Formula  Symmetry  System  Theory  Remark  Result
MgCoSi  Pnma  (100) surface  ML-RPBE  -  RPBE Ead(OH) -1.3 eV
monoclinic Cu3Sb4O6F6  Cm, No. 8  -  ML-r2SCAN meta-GGA  -  formation energy from the elements -1.6 eV atom⁻¹
monoclinic CaTa6O16  Pm, No. 6  -  ML-r2SCAN meta-GGA  without LO-TO splitting  top zone-centre optical mode 952 cm^-1
BAsO4 (100)/CaO2 (001) interface  -  -  ML-r2SCAN+rVV10  this method failed a lab check  work of separation per unit area 0.2 J/m^2
interface of GaSb with Hg0.375Zn0.125Cd0.5Se0.5625Te0.4375, (110) orientation, at the in-plane lattice constant of GaAs  -  -  ML-HSE06 + spin-orbit coupling  this method failed a lab check  hole barrier from the first layer into the second layer 0.8 eV
monoclinic Al2Te2O5(TeO3)2  P2_1/c, No. 14  -  ML-r2SCANh  -  optical dielectric constant 3.9
orthorhombic ScAlAs2  Pmc2_1, No. 26  interstitial As  ML-r2SCAN with HSE06 band edges  further charges may be stable  (0/+) thermodynamic transition level above the valence band edge 0.7 eV
CuS2 on a GaN (000-1) substrate  -  -  ML-r2SCAN with HSE06 band edges  this method failed a lab check  electron Schottky barrier 1.4 eV
Sr4RhTaO8  Cmmm  Li on Sr's site, in the growth that favours it most  ML-r2SCAN with HSE06 band edges  further charges may be stable  defect formation energy with EF halfway between the VBM and CBM 0.2 eV
AgTlS2  Pna21  (201) surface, from the bulk band edges  ML-HSE06 hybrid DFT  -  ionization potential (IP) 6.0 eV
TaS2/ML SnS junction  -  -  ML-r2SCAN+rVV10  -  unrelaxed work of adhesion 0.4 J/m^2
RbPrSe2 (0001)/Sr2NI (11-20) junction, lattice match 2  -  -  ML-r2SCAN+rVV10 with HSE06 band edges  4f levels left out  hole barrier from the film into the substrate 0.3 eV
interface of InGaP (In fraction 0.5) with InAlP (In fraction 0.0625), (110) orientation, at the in-plane lattice constant of GaAs  -  -  ML-HSE06 + spin-orbit coupling  this method failed a lab check  hole barrier from the first layer into the second layer 0.4 eV
monoclinic SrAgBiTe3  P2_1/m, No. 11  F on the Te site  ML-r2SCAN with HSE06 band edges  further charges may be stable  (0/+) thermodynamic transition level above the valence band edge 0.9 eV
(001) monoclinic Ca2Pt6Ge surface  C2/m, No. 12  -  ML-r2SCAN meta-GGA  -  γ_surf 1.3 J/m^2
(111) cubic Na8GeP4 surface  Fd-3m, No. 227  -  ML-BEEF-vdW, on RPBE's structures  -  adsorption energy ΔE_C calculated with the BEEF-vdW functional 3.9 eV